Surrogate-model predictions

| formula | method | remark | W_sep [J/m²] |
|---|---|---|---|
| Ag3Sn(100)/α-W(111) stack | ML-predicted r2SCAN+rVV10 | - | 3.04 |
| ZnCN2(110)/CsICl2(11-20) stack | ML-predicted r2SCAN+rVV10 | - | 0.25 |
| Pa-3 PtAs2(110) on I-42d CuInS2(101) | ML-predicted r2SCAN+rVV10 | - | 1 |
| Ta3AlC2(0001)/Ge2ON2(010) stack | ML-predicted r2SCAN+rVV10 | this method failed a lab check: work of separation | 4.33 |
| RuAl(110) on PbF2(110) (fluorite structure) | ML-predicted r2SCAN+rVV10 | this method failed a lab check: a work of adhesion's change between two substrates | 0.84 |
| Fm-3m LaS(100) on I4/mmm Ba4Sb2O(001) | ML-predicted r2SCAN+rVV10 | this method failed a lab check: work of separation | 0.53 |
| TbAs(100)/CaHBr(001) stack | ML-predicted r2SCAN+rVV10 | this method failed a lab check: work of separation | 0.29 |
| TiAl3(101)/LuPd(100) stack | ML-predicted r2SCAN+rVV10 | - | 3.39 |